* Nd6SbO12 in R-3: ML-HSE06 (remark: 4f levels left out) predicted electronic band gap 0.00 eV
* Cd3B5P9W3Se36O6 in P-1, no. 2: ML-r2SCAN bulk modulus 14.7 GPa
* calcium magnesium telluride CaMgTe2 in P-421m, no. 113, (110) surface: ML-r2SCAN ionization potential 5.38 eV
* Zn5In12Se15S2 in P3121, no. 152, (10-11) surface: ML-r2SCAN ionization potential 5.58 eV
* ZnSe0.4375Te0.5625/Al0.5Ga0.5Sb on InP(110): ML-HSE06 + spin-orbit coupling (remark: this method failed a lab check) conduction band offset ΔEc (positive if lower in ZnSe0.4375Te0.5625) -0.04 eV
* VN (100)/single-layer ZrS2 junction: ML-r2SCAN+rVV10 with HSE06 band edges (remark: this method failed a lab check) n-type Schottky barrier height 0.31 eV
* intermetallic LaIn11Ni5Au3 in P-1, no. 2: ML-r2SCAN+rVV10 shear modulus G 38.8 GPa
* intermetallic YTaPt6 in P4/mmm, no. 123: ML-r2SCAN plasma energy 2.06 eV
* lanthanum silver oxide La3AgO5 in R3m, no. 160: ML-r2SCAN E_form -3.06 eV per atom
* Al5BiP4 in Cc, (010) surface, from the bulk band edges: ML-r2SCAN+rVV10 ionization potential 5.32 eV
* Sr9Fe5SeO21 in Cm, no. 8, neutral point defect V_O, O-rich: ML-r2SCAN+U ΔEf 0.16 eV
* film of a-Ga0.7Mg0.3O1.16As0.13 on Si: ML-r2SCAN with hybrid band edges (remark: a learned potential made the glass; this method failed a lab check) ΔEc (barrier for electrons) -0.05 eV
* Hf (0001)/pseudobrookite-type Ta3N5 (110) interface: ML-r2SCAN+rVV10 with HSE06 band edges n-type Schottky barrier height 0.21 eV
* amorphous Nb35Ti33Si23P9 oxide: ML-r2SCAN+rVV10 (remark: a learned potential made the glass) Young's modulus 73 GPa
* Immm CsS(101) on I-42m Cu2CdGeTe4(110): ML-r2SCAN+rVV10 with HSE06 band edges valence band offset ΔEv (positive if lower in Cu2CdGeTe4) -0.56 eV
* intermetallic Fe54Ni7Rh7 in Pm-3, no. 200, pair of Rh_Fe and Fe_Rh antisite defects, charge: 0: ML-r2SCAN formation energy of a close antisite pair -0.24 eV